These calculated values have been blurred a little, so none is exact

Compound  Space group  Case  Method  Remark  Result
baddeleyite-type HfO2  -  Ba-Nb pair (BaHf–NbHf)  approximate HSE  the host may rearrange around Ba_Hf–Nb_Hf(+1)  transition level above valence band (+1/-1) 1.33 eV
GaN  -  Be-In pair (BeGa–InGa)  approximate HSE  -  binding energy (positive if they attract) (between neutral defects) -0.05 eV
CdTe  -  W interstitial migration, singly positive, unpaired electrons: 3  approximate r²SCAN  The search reached its limit of time before it had tried every likely hop, so a lower path is likelier than usual; If the spin changes on the way, to 5 unpaired electrons, the barrier in r2SCAN could be as low as 0.75 eV  migration barrier (in all three dimensions) 1.62 eV
bixbyite In2O3  Ia-3  N on O's site next to interstitial H  approximate HSE  -  binding energy (positive if they attract) (between neutral defects) 2.21 eV
SnO  P4/nmm  He migration by the interstitial mechanism, tetragonal, charge 0  approximate HSE  -  migration barrier (within the (0 0 1) plane) 1.44 eV
4H-SiC  -  Cl-P pair (ClC–PSi)  approximate HSE  -  transition level above valence band (+3/+2) 0.29 eV
alpha-Al2O3  R-3c  C on O's site next to Zn on Al's site  approximate HSE  C_O–Zn_Al(+3) has rearranged away from the named sites; C_O(+4) may not be converged  binding energy (positive if they attract) (C_O(+4) + Zn_Al(-1) → C_O–Zn_Al(+3)) 3.21 eV
Si  -  B-N pair (BSi–NSi)  approximate HSE  -  binding energy (positive if they attract) (between neutral defects) 0.77 eV
MoS2  P63/mmc  Pt migration by the interstitial mechanism, bulk 2H, charge 0  approximate r²SCAN  r2SCAN's barrier changed by -0.10 eV from the smaller supercell to the larger, so it may not be converged in the cell's size  migration barrier (within the (0 0 1) plane) 1.38 eV
GaAs  -  Si-Si pair (SiAs–SiAs)  approximate HSE  -  binding energy (positive if they attract) (Si_As(-1) + Si_As(-1) + 2 h⁺ → Si_As–Si_As(0)) 0.09 eV
monoclinic ZrO2  P21/c  Mg on Zr's site  approximate HSE  -  transition level above valence band (0/-2) 1.72 eV
beta-Si3N4  -  O-H pair (O_{N}–H_{i})  approximate HSE  the host may rearrange around O_N–H_i(-4); some electrons of O_N–H_i(-4) may be the host's own; O_N–H_i(-4) may not be converged  transition level below conduction band (-2/-4) 0.02 eV
beta-Ga2O3  #12  N-Zn pair (NO–ZnGa)  approximate HSE  -  transition level above valence band (-1/-2) 2.88 eV
hexagonal La2O3  #164  Ge-N pair (GeLa–NO)  approximate HSE  -  transition level below conduction band (+3/+2) 3.09 eV
zircon-type HfSiO4  -  B-La pair (BSi–LaHf)  approximate HSE  the host may rearrange around B_Si–La_Hf(+1)  binding energy (positive if they attract) (Fermi level at the valence band's top) 1 eV
Cu2O  Pn-3m  Cl on O's site next to Cl on O's site  approximate HSE  -  transition level above valence band (-1/-2) 2.36 eV
TaC  Fm-3m  N migration by the interstitial mechanism, rock-salt  approximate r²SCAN  -  migration barrier (in all three dimensions) 0.99 eV
Ge  -  Ca interstitial migration, doubly positive  approximate r²SCAN  -  migration barrier (in all three dimensions) 1.38 eV
α-quartz SiO2  P3221  Zr on Si's site next to interstitial O  approximate HSE  -  binding energy (positive if they attract) (Fermi level at mid-gap) 0.98 eV
α-quartz GeO2  P3121  N on O's site next to P on Ge's site  approximate HSE  -  binding energy (positive if they attract) (between neutral defects) 2.67 eV
C-type Y2O3  -  Ge-N pair (GeY–NO)  approximate HSE  -  binding energy (positive if they attract) (Ge_Y(+1) + N_O(-1) → Ge_Y–N_O(0)) 1.61 eV
zinc-blende ZnS  #216  Sn interstitial migration, net charge 0  approximate r²SCAN  The lowest form's or the saddle's largest moves, in the smaller cell and then in HSE06, add up to over 0.8 Å, so HSE06's value is less sure  migration barrier (in all three dimensions) 0.51 eV
rutile SnO2  -  Zn-Zn pair (ZnSn–ZnSn)  approximate HSE  the host may rearrange around Zn_Sn–Zn_Sn(-1); the host may rearrange around Zn_Sn–Zn_Sn(-2)  transition level above valence band (-1/-2) 1.24 eV
HfZrO4  #7  W-O pair (W_{Hf}–O_{i}), an ordered alloy  approximate HSE  -  binding energy (positive if they attract) (Fermi level at mid-gap) 1.12 eV